Machine-learning estimates for real and hypothetical materials:

Task: estimate the ML-r2SCAN meta-GGA result for the (0001) surface of TlScSi2Se6 (P312).
Answer: ionization energy 5.36 eV

Task: estimate the ML-r2SCAN meta-GGA result for Ca12TiAs2O15 (Amm2, no. 38).
Answer: shear modulus 57 GPa

Task: estimate the ML-r2SCAN+rVV10 with HSE06 band edges result for Ta2C(0001) (P-3m1) deposited on KAs(001) (P212121) (remark: this method failed a lab check).
Answer: electron barrier 0.95 eV

Q: What does ML-r2SCAN meta-GGA give for Mn2GaCr3S8 (R-3m)?
A: The hole mass is 2.22 m_e.

Q: What does ML-r2SCAN+rVV10 give for Fdd2 Au2O3(010) on R-3m Ge4As2Te7(0001) (remark: this method failed a lab check)?
A: The work of separation is 1.51 J/m².

Q: What does ML-r2SCAN meta-GGA give for amorphous Zr76Co16Mo8 (remark: a learned potential made the glass)?
A: The formation energy is 0.04 eV/atom.

Q: What does ML-r2SCAN meta-GGA give for the (0 2 1) face of WMoC (P21/c, no. 14)?
A: The surface energy is 2.88 J/m2.

Q: What does ML-r2SCAN meta-GGA give for a LaOs2 contact on Si(110)?
A: The interface energy is -0.84 J/m².